ML estimates for materials that may not exist

| formula | symmetry | theory | ħω_p [eV] |
|---|---|---|---|
| Pd3In | P63/mmc | ML-r²SCAN | 4.5 |
| Ba4MgNi | P21/c | ML-r²SCAN | 1.5 |
| NbW2Mo5 | I4/mmm | ML-r²SCAN | 7.4 |
| Tb4AuSbSe2 | P2/m, No. 10 | ML-r2SCAN+rVV10 | 3.0 |
| Sr3IrSn3 | C2/m, No. 12 | ML-r²SCAN | 2.5 |
| Hf3Zr6In2GaB3 | R3, No. 146 | ML-r²SCAN | 2.6 |
| ScZr4N6 | C2/m, No. 12 | ML-r²SCAN | 3.4 |
| Sr2YAl2 | R-3m, No. 166 | ML-r2SCAN+rVV10 | 2.5 |
| BaLa3Mg2Ni4Pd4Ru6 | P-1, No. 2 | ML-r2SCAN+rVV10 | 2.4 |
| Sc5RuGa2 | Pbam, No. 55 | ML-r²SCAN | 2.1 |
| Ca2CoScO6 | C2/m, No. 12 | ML-r2SCAN+U | 1.5 |
| BaIn2IrZn | P4/mmm, No. 123 | ML-r²SCAN | 3.0 |
| Zr4PtAg | P-3m1, No. 164 | ML-r²SCAN | 3.5 |
| YNi2Cu5 | P3m1, No. 156 | ML-r²SCAN | 4.1 |
| Hf6CN2 | P-31m | ML-r²SCAN | 3.1 |
| TiFe2Rh | P4/mmm, No. 123 | ML-r²SCAN | 4.0 |
| Co2YAl | Fm-3m, No. 225 | ML-r²SCAN | 3.0 |
| Ba9Sn3Pt5Rh | C2/c, No. 15 | ML-r2SCAN+rVV10 | 1.6 |
| SePd2Ni4Ge2Si2 | Immm, No. 71 | ML-r²SCAN | 3.9 |
| HoCuP2 | P4/nmm | ML-r²SCAN | 5.3 |
| Zr3Se | Cmcm, No. 63 | ML-r²SCAN | 2.6 |
| YCrNi4 | F-43m | ML-r²SCAN | 2.9 |
| Hf2BC2 | I4/mmm | ML-r²SCAN | 5.2 |
| Co4AlSnC2 | P-6m2, No. 187 | ML-r²SCAN | 2.9 |